# A fitted model's guesses for real and hypothetical materials

ML-r2SCAN with HSE06's shift predicts that amorphous W67Ti19Si14 oxide (remark: a learned potential made the glass; this method failed a lab check) has an estimated Tauc gap energy ET of 4.1 eV.
ML-r2SCAN with HSE06's shift predicts that amorphous (TiO₂)₀.₅₈₅(HfO₂)₀.₃₅₁(Nb₂O₅)₀.₀₆₄ (remark: a learned potential made the glass; this method failed a lab check) has an estimated Tauc gap energy ET of 4.1 eV.
ML-r2SCAN with HSE06's shift gives amorphous Ni80Fe20 oxynitride with 19% N (remark: a learned potential made the glass; this method failed a lab check) an estimated Tauc gap energy ET of 3.3 eV.
ML-r2SCAN with HSE06's shift predicts that amorphous (Ta₂O₅)₀.₄₁₃(Bi₂O₃)₀.₂₄(TiO₂)₀.₂₁₅(BaO)₀.₁₃₂ (remark: a learned potential made the glass; this method failed a lab check) has an estimated Tauc gap energy ET of 4.1 eV.